According to ML-DFT (r2SCAN), MgInSn2Pd2 in P4/mmm, tetragonal has a G-modulus of 19.9 GPa.
According to ML-DFT (r2SCAN), ruthenium containing dissolved tin at 550 kelvin has a ΔG_seg at grain boundaries of -0.70 eV.
According to ML-DFT (r2SCAN), La2HgO4 in P42/mmc (remark: without LO-TO splitting) has an ω_max(Γ) of 615 cm-1.
At the ML-hybrid DFT (HSE06) level, the point defect Ce_Ca in CaAl2O4 (monocalcium aluminate) in P21/m, monoclinic (remark: further charges may be stable) shows an E(+1/0) - E_VBM of 5.71 eV.
According to ML-HSE06 with spin–orbit coupling, the InP/Al0.6875Ga0.3125As0.125Sb0.875 heterojunction, coherently strained to (001)-oriented AlAs0.25Sb0.75 (remark: this method failed a lab check) has a CBO (Al0.6875Ga0.3125As0.125Sb0.875 relative to InP) of 0.89 eV.
At the ML-r2SCAN+rVV10 level, the (110) surface plane of MnBr2 (manganese(II) bromide) in Ibam, orthorhombic shows a VBM depth below vacuum of 6.85 eV.
According to ML-r2SCAN+rVV10 with HSE06 band edges, P-4m2 AlInP2(100) [zincblende (110)] on P-3m1 La2O3(0001) has a VBO (AlInP2 relative to La2O3) of 2.40 eV.
According to ML-r2SCAN with HSE06's shift, Ta0.76Al0.14Zr0.1O2.31 glass (remark: a learned potential made the glass; this method failed a lab check) has a predicted optical band gap (Tauc) of 4.74 eV.